Surrogate-model predictions for possibly hypothetical materials (not simulated directly):

Task: estimate the ML-r2SCAN result for Ni3Pd4 (space group R-3m).
Answer: mean atomic volume 13.2 Å3/atom